Surrogate-model predictions

When hexagonal Ru (0001) on top of trigonal SrMg₂Bi₂ (0001) is calculated with ML-r2SCAN+rVV10 (remark: this method failed a lab check: work of separation), the work of separation is 2.19 J/m². When cubic SrTiO₃ (110) on top of cubic Li₂Te (111) is calculated with ML-r2SCAN+rVV10, the work of separation is 0.63 J/m². When P63/mmc AuSn(10-11) on Fm-3m ZrN(100) is calculated with ML-r2SCAN+rVV10, the work of separation is 1.66 J/m². We ran ML-r2SCAN+rVV10 on CuAu-type NbIr (110) on top of cubic Ba₃SnO (100) and found that its work of separation is 2.26 J/m².